* BaMo(PO₄)₂ [Pnna]: ML-r²SCAN+U gap to the next-higher conduction band in the same spin channel 0.02 eV
* SnGeO2 [Pmn21]: ML-r²SCAN electron polaron mass 0.47 m0